formula	symmetry	method	effective mass of holes in the a–b plane [mₑ]
NaMnFeCl$_{6}$	P312	ML-r2SCAN+U+rVV10	6
La$_{2}$HgTe$_{4}$	I$\bar{4}$2d	ML-r2SCAN+rVV10	0.6
Rb$_{6}$CaI$_{8}$	R$\bar{3}$	ML-r2SCAN+rVV10	8
Ca$_{2}$NiHfO$_{6}$	R$\bar{3}$	ML-r2SCAN+U	2.8
Hf2ZnBi9At3O17	P4/mmm	ML-DFT-r2SCAN	0.5
Rb$_{2}$BaTa$_{2}$O$_{7}$	I4/mmm	ML-DFT-r2SCAN	2.6
K$_{12}$Be$_{16}$Zn$_{2}$BiPO$_{28}$	I$\bar{4}$m2	ML-DFT-r2SCAN	2.7
CsNaPbF$_{6}$	P312	ML-DFT-r2SCAN	18
Ba$_{2}$Sr$_{2}$As$_{2}$O	I4/mmm	ML-r2SCAN+rVV10	0.3
Zr$_{2}$(CN$_{2}$)N$_{2}$	P$\bar{3}$m1	ML-DFT-r2SCAN	1.6
TlCdBiCl$_{6}$	P312	ML-r2SCAN+U+rVV10	1.4
In3SCl7	P-4m2	ML-r2SCAN+rVV10	4
Ca2Pt3O8	R-3m	ML-DFT-r2SCAN	2.8
MnScInF$_{6}$	P312	ML-r2SCAN+U	2.3
TlGeCsCl$_{6}$	P312	ML-r2SCAN+U+rVV10	7
MgGa$_{2}$Se$_{4}$	R$\bar{3}$m	ML-r2SCAN+rVV10	1.2